Surrogate-model predictions

estimated r2SCAN+rVV10 run on cubic CsAu(100)/orthorhombic YCuS2(100) finished: separation work = 0.9 J/m2
estimated r2SCAN+rVV10 run on P212121 BaSiO3(001) on I-4 InPS4(100) finished: separation work = 0.3 J/m2
estimated r2SCAN+rVV10 run on Al(001) on Li3PO4(010) (remark: this method failed a lab check: a work of adhesion's change between two substrates) finished: ideal work of separation (W_sep) = 0.5 J/m2
estimated r2SCAN+rVV10 run on P63/mmc Ti(10-10) on C2/c MgGeO3(110) (remark: this method failed a lab check: work of separation) finished: separation work = 2.6 J/m2
estimated r2SCAN+rVV10 run on B2 TiTc(100)/antiperovskite Ti3AlN(100) finished: separation work = 4.7 J/m2
estimated r2SCAN+rVV10 run on rock-salt NdTe(100)/monoclinic TiO(20-1) finished: separation work = 1.3 J/m2
estimated r2SCAN+rVV10 run on tetragonal Sn(110)/hexagonal Pd2Si(10-10) finished: separation work = 2.2 J/m2
estimated r2SCAN+rVV10 run on cubic ZnSe(100)/trigonal CaMg2Bi2(0001) finished: separation work = 0.9 J/m2